ML-DD-RSH-CAM predicts that Cr on Ga's site in Ag2GaAlS4 in I-4 (remark: further charges may be stable) has a transition level above valence band (+1/0) of 0.45 eV.
ML-HSE06 predicts that interstitial Zn in MgZn3O4 in Cm (remark: further charges may be stable) has a transition level above valence band (+1/0) of 3.03 eV.
ML-r²SCAN with HSE06 band edges gives a Cl-on-O substitution (Cl_O) in BaMoO₆Se in P2₁/c (remark: further charges may be stable) a transition level above valence band (+1/0) of 2.91 eV.
ML-r²SCAN with HSE06 band edges gives a W-on-Sb substitution (W_Sb) in Li₃SbO₄ in P2/c (remark: further charges may be stable) a transition level above valence band (+1/0) of 3.87 eV.
ML-r²SCAN with HSE06 band edges predicts that a Sb-on-Sn substitution (Sb_Sn) in SnZn₂SiN₄ in I4̄ (remark: further charges may be stable) has a transition level above valence band (+1/0) of 2.60 eV.
ML-HSE06 predicts that a Si-on-Ga substitution (Si_Ga) in Ga₂CaO₄ in Pna2₁ (remark: further charges may be stable) has a transition level above valence band (+1/0) of 4.99 eV.
ML-HSE06 predicts that a N-on-O substitution (N_O) in Sr₂BaO₃ in P3̄m1 (remark: further charges may be stable) has a transition level above valence band (+1/0) of 1.17 eV.
ML-r²SCAN with HSE06 band edges gives a vanadium-on-H antisite defect in KVO₃·H₂O in Pna2₁ (remark: further charges may be stable) a transition level above valence band (+1/0) of 3.66 eV.